{"formula": "largely disordered HfPt/ZrO₂ interface", "xc": "ML-r²SCAN", "remark": "a learned potential made the glass; this method failed a lab check", "effective work function [eV]": 3.66}
{"formula": "TiV/SiO₂ interface", "xc": "ML-r²SCAN", "remark": "a learned potential made the glass; this method failed a lab check", "effective work function [eV]": 3.77}
{"formula": "crystalline Hf₃Ti/HfSiO₄ interface, interfacial oxygen 7 nm⁻²", "xc": "ML-r²SCAN", "remark": "a learned potential made the glass; this method failed a lab check", "effective work function [eV]": 3.88}
{"formula": "Ir₃Zr/ZrO₂ interface, interfacial oxygen 7 nm⁻²", "xc": "ML-r²SCAN", "remark": "a learned potential made the glass; this method failed a lab check", "effective work function [eV]": 4.89}
{"formula": "BiNi/Al₂O₃ interface, interfacial oxygen 7 nm⁻²", "xc": "ML-r²SCAN", "remark": "a learned potential made the glass; this method failed a lab check", "effective work function [eV]": 5.23}
{"formula": "crystalline Ta₃W/Al₂O₃ interface, interfacial oxygen 2 nm⁻²", "xc": "ML-r²SCAN", "remark": "a learned potential made the glass; this method failed a lab check", "effective work function [eV]": 4.06}
{"formula": "crystalline HfTi/Al₂O₃ interface", "xc": "ML-r²SCAN", "remark": "a learned potential made the glass; this method failed a lab check", "effective work function [eV]": 3.60}
{"formula": "largely disordered BaW/HfO₂ interface", "xc": "ML-r²SCAN", "remark": "a learned potential made the glass; this method failed a lab check", "effective work function [eV]": 3.28}
{"formula": "Zn₃Ni/Al₂O₃ interface, interfacial oxygen 2 nm⁻²", "xc": "ML-r²SCAN", "remark": "a learned potential made the glass; this method failed a lab check", "effective work function [eV]": 4.38}
{"formula": "crystalline Nb3Mo on amorphous ZrO2", "xc": "ML-r²SCAN", "remark": "a learned potential made the glass; this method failed a lab check", "effective work function [eV]": 3.72}
{"formula": "In₃Bi/SiO₂ interface", "xc": "ML-r²SCAN", "remark": "a learned potential made the glass; this method failed a lab check", "effective work function [eV]": 3.99}
{"formula": "Tc₃Sn/HfSiO₄ interface", "xc": "ML-r²SCAN", "remark": "a learned potential made the glass; this method failed a lab check", "effective work function [eV]": 4.50}
{"formula": "AlCu on amorphous Al2O3", "xc": "ML-r²SCAN", "remark": "a learned potential made the glass; this method failed a lab check", "effective work function [eV]": 3.86}
{"formula": "Os₃Sb/Al₂O₃ interface", "xc": "ML-r²SCAN", "remark": "a learned potential made the glass; this method failed a lab check", "effective work function [eV]": 4.65}
{"formula": "W₃Cd/Al₂O₃ interface", "xc": "ML-r²SCAN", "remark": "a learned potential made the glass; this method failed a lab check", "effective work function [eV]": 4.03}
{"formula": "Zn₃Mg/HfO₂ interface", "xc": "ML-r²SCAN", "remark": "a learned potential made the glass; this method failed a lab check", "effective work function [eV]": 3.42}
{"formula": "BiV/ZrO₂ interface", "xc": "ML-r²SCAN", "remark": "a learned potential made the glass; this method failed a lab check", "effective work function [eV]": 4.25}
{"formula": "Ir3W on amorphous HfSiO4 with 4.5 O/nm² between them", "xc": "ML-r²SCAN", "remark": "a learned potential made the glass; this method failed a lab check", "effective work function [eV]": 5.50}
{"formula": "AuZn/HfO₂ interface", "xc": "ML-r²SCAN", "remark": "a learned potential made the glass; this method failed a lab check", "effective work function [eV]": 4.03}
{"formula": "Ta₃Pt/HfO₂ interface", "xc": "ML-r²SCAN", "remark": "a learned potential made the glass; this method failed a lab check", "effective work function [eV]": 3.80}
{"formula": "Mg₃Ag/Al₂O₃ interface", "xc": "ML-r²SCAN", "remark": "a learned potential made the glass; this method failed a lab check", "effective work function [eV]": 3.41}
{"formula": "crystalline Cr₃MoC₄/ZrO₂ interface, interfacial oxygen 2 nm⁻²", "xc": "ML-r²SCAN", "remark": "a learned potential made the glass; this method failed a lab check", "effective work function [eV]": 4.07}
{"formula": "Re₃Cd/Al₂O₃ interface", "xc": "ML-r²SCAN", "remark": "a learned potential made the glass; this method failed a lab check", "effective work function [eV]": 4.01}
{"formula": "TaCa/ZrO₂ interface", "xc": "ML-r²SCAN", "remark": "a learned potential made the glass; this method failed a lab check", "effective work function [eV]": 3.54}